Estimates for ideal, clean interfaces

Q: What does ML-r2SCAN+rVV10 give for the Rh(001)/Al₂O₃(100) (β-gallia structure) interface (remark: this method failed a lab check: a work of adhesion's change between two substrates)?
A: The work of separation is 0.93 J/m².

Task: estimate the ML-r2SCAN+rVV10 result for P63/mmc Mg(0001) on R-3c Cr2O3(01-12) (remark: this method failed a lab check: work of separation).
Answer: work of separation 1.86 J/m²

Task: estimate the ML-r2SCAN+rVV10 result for delafossite PtCoO₂(0001)/tetragonal Ba₂SnO₄(001) (remark: this method failed a lab check: work of separation).
Answer: work of separation 1.34 J/m²

Task: estimate the ML-r2SCAN+rVV10 result for orthorhombic ScSi(010)/orthorhombic BaCl₂(001) (remark: this method failed a lab check: work of separation).
Answer: work of separation 0.66 J/m²